Estimates for ideal, clean interfaces

hcp Er(0001)/monoclinic TaSb2(20-1)
functional: ML-r²SCAN+rVV10
W_sep: 2.59 J/m²

β-Ta2N(0001)/orthorhombic Ge2ON2(010)
functional: ML-r²SCAN+rVV10
remark: this method failed a lab check: work of separation
W_sep: 4.89 J/m²

orthorhombic FeAl3Si2(001)/cubic SnF3(110)
functional: ML-r²SCAN+rVV10
remark: this method failed a lab check: work of separation
W_sep: 2.13 J/m²

Pnma IrGe(011) on Fd-3m HfMo2(100)
functional: ML-r²SCAN+rVV10
W_sep: 4.7 J/m²